# Properties predicted by machine learning for possibly hypothetical materials

[ML-DFT-HSE06] As₃LaLi₆ (Pnma, no. 62): estimated band gap E_g = 1.21 eV
[ML-DFT-HSE06] Ag₅GeInSb₇Sn₃ (R3m, no. 160): estimated band gap E_g = 0.00 eV
[ML-GW (G₀W₀@r²SCAN)] CdInPSe (Pmc2₁, no. 26): estimated band gap E_g = 1.45 eV
[ML-DFT-HSE06] Cr₃CsO₈ (P3̄m1, no. 164): estimated band gap E_g = 3.15 eV
[ML-GW (G₀W₀@r²SCAN)] La₂P₆SrTa₂ (R3m, no. 160): estimated band gap E_g = 0.20 eV
[ML-DFT-HSE06] HfN₄TaTi₂ (I4/mmm, no. 139): estimated band gap E_g = 0.00 eV
[ML-DFT-HSE06] GaGe₂LiSb₄ (I4̄, no. 82): estimated band gap E_g = 0.55 eV
[ML-DFT-HSE06] InSiZn₅ (R3, no. 146): estimated band gap E_g = 0.00 eV
[ML-DFT-HSE06] Ba₃O₉Sn₂Y (P3̄m1, no. 164): estimated band gap E_g = 0.00 eV
[ML-DFT-HSE06] Ca₂O₄P (P2₁/m, no. 11): estimated band gap E_g = 2.84 eV
[ML-G0W0 with spin-orbit coupling] S₃SbTl₃ (P2₁3, no. 198): estimated band gap E_g = 2.10 eV
[ML-DD-r²SCANH with spin-orbit coupling] GaNi₂SbZr₂ (R3m, no. 160): estimated band gap E_g = 0.65 eV
[ML-DFT-HSE06] Co₂H₁₀KMg₃ (Cmcm, no. 63): estimated band gap E_g = 0.45 eV
[ML-DFT-HSE06] LiPaTe₄Tl₂ (P2/m, no. 10): estimated band gap E_g = 0.80 eV
[ML-DFT-HSE06] Na₄OPd₂ (I4/mmm, no. 139): estimated band gap E_g = 0.00 eV
[ML-GW (G₀W₀@HSE06)] BaLaCuSe3 (Pnma): estimated band gap E_g = 2.25 eV
[ML-DFT-HSE06] AgNiVO4 (P2/c): estimated band gap E_g = 3.09 eV
[ML-DD-RSH-CAM with spin-orbit coupling] La2PdSiO6 (P212121): estimated band gap E_g = 4.78 eV
[ML-DFT-HSE06] CoH₆La (R3̄m, no. 166): estimated band gap E_g = 3.25 eV
[ML-DFT-HSE06] La4TiF16 (P-1): estimated band gap E_g = 6.24 eV
[ML-DFT-HSE06] N21H15ClO2S (P-1): estimated band gap E_g = 3.21 eV
[ML-DFT-HSE06] AgB₂F₈In (P3̄, no. 147): estimated band gap E_g = 5.09 eV
[ML-DFT-HSE06] MgO₆PdTe (P3̄1c, no. 163): estimated band gap E_g = 3.51 eV
[ML-DFT-HSE06] Ag₂CaCe₃S₆Se₄Tl₄ (P2/m, no. 10): estimated band gap E_g = 0.61 eV